Estimates from a network trained on simulations for real and hypothetical materials.

When NaBr(110)/RbLuSe2(0001) is calculated with ML-r2SCAN+rVV10, the closest atomic contact across the interface is 3.45 Å.
We ran ML-r2SCAN+rVV10 on hexagonal C(0001)/RbO(011) and found that its closest atomic contact across the interface is 3.24 Å.
When MgGeN2(010)/K2O(110) is calculated with ML-r2SCAN+rVV10, the closest atomic contact across the interface is 1.83 Å.
When Pnma BiCuS2(001) on Fm-3m Cu(111) is calculated with ML-r2SCAN+rVV10, the closest atomic contact across the interface is 2.26 Å.
We ran ML-r2SCAN+rVV10 on I4/mmm Na3PaF8(001) on P-31m PbSb2O6(10-12) and found that its closest atomic contact across the interface is 2.12 Å.
When SiO2(001) (P41212)/ThP(100) is calculated with ML-r2SCAN+rVV10, the closest atomic contact across the interface is 2.19 Å.
We ran ML-r2SCAN+rVV10 on MgCu2(111)/CrSb(10-11) and found that its closest atomic contact across the interface is 2.49 Å.
We ran ML-r2SCAN+rVV10 on Y3Ge4(001)/CaCN2(01-12) and found that its closest atomic contact across the interface is 2.40 Å.